Machine-learning estimates, not calculations

{"compound": "monoclinic HfO2", "space_group": "P2_1/c, no. 14", "system": "Zr_{Hf}–Co_{i} complex", "method": "ML-estimated DFT-HSE06", "remark": "shallow levels aren't counted", "(3+/2+) triple donor level below the conduction band [eV]": 4.34}
{"compound": "monoclinic ZrO2", "system": "C_{O}–Zn_{Zr} complex", "method": "estimated DFT-HSE06", "remark": "shallow levels aren't counted", "(0/4-) transition level below the conduction band [eV]": 1.52}
{"compound": "α-Al2O3", "space_group": "R-3c", "system": "Na on Al's site next to interstitial vanadium (V, which isn't a vacancy)", "method": "estimated DFT-HSE06", "remark": "shallow levels aren't counted", "(+/0) donor level below the conduction band [eV]": 4.97}
{"compound": "monoclinic Ga2O3", "system": "Si_{O}–Li_{i} complex", "method": "ML-DFT-HSE06", "remark": "shallow levels aren't counted", "(3+/+) transition level below the conduction band [eV]": 2.06}
{"compound": "3C-SiC", "system": "Bi_{C}–C_{Si} complex", "method": "ML-predicted DFT-HSE06", "remark": "shallow levels aren't counted", "(+/0) donor level below the conduction band [eV]": 0.44}
{"compound": "HfZrO4", "space_group": "Pc", "system": "B on Zr's site next to Na on Hf's site, an ordered alloy", "method": "ML-estimated DFT-HSE06", "remark": "shallow levels aren't counted", "(0/-) acceptor level below the conduction band [eV]": 4.41}
{"compound": "hexagonal La2O3", "system": "Ca_{La}–H_{i} complex", "method": "surrogate DFT-HSE06", "remark": "shallow levels aren't counted", "(0/2-) transition level below the conduction band [eV]": 1.75}
{"compound": "β-Si3N4", "space_group": "P63/m", "system": "La on Si's site next to Mg on Si's site", "method": "surrogate DFT-HSE06", "remark": "shallow levels aren't counted", "(+/0) donor level below the conduction band [eV]": 5.23}